## magnesium manganese boride MgMnB4 (Pbam, #55)
ML-r²SCAN results
total magnetic moment per atom: 0.00 Bohr magnetons per atom

## Lu2Ni2O5 (P4/mmm)
ML-r²SCAN results
total magnetic moment per atom: 0.00 Bohr magnetons per atom

## barium bismuth rhodium silicide BaBi2Rh4Si4 (I4mm, #107)
ML-r²SCAN results
total magnetic moment per atom: 0.00 Bohr magnetons per atom

## Zr2AlN (P63/mmc)
ML-GGA-PBEsol results
total magnetic moment per atom: 0.00 Bohr magnetons per atom

## Ce(CN2)Po (P2_1/m, #11)
ML-r²SCAN results
total magnetic moment per atom: 0.00 Bohr magnetons per atom

## RuSn15C16 (P3m1)
ML-r²SCANh results
total magnetic moment per atom: 0.00 Bohr magnetons per atom

## Th2Rh (I4/mcm)
ML-r²SCAN+rVV10 results
total magnetic moment per atom: 0.00 Bohr magnetons per atom

## Ca4Y2Mn2GePt3 (Cmcm, #63)
ML-r²SCAN results
total magnetic moment per atom: 0.00 Bohr magnetons per atom

## uranium iridium silicide UIrSi (Pnma, #62)
ML-r²SCAN results
total magnetic moment per atom: 0.00 Bohr magnetons per atom

## CuAgZn (P4/nmm)
ML-r²SCAN results
total magnetic moment per atom: 0.00 Bohr magnetons per atom

## Cd2ZnWO6 (Fm-3m)
ML-r²SCANh results
total magnetic moment per atom: 0.00 Bohr magnetons per atom

## yttrium cobalt tungsten oxide Y16CoW7O48 (P1, #1)
ML-r²SCAN results
total magnetic moment per atom: 0.04 Bohr magnetons per atom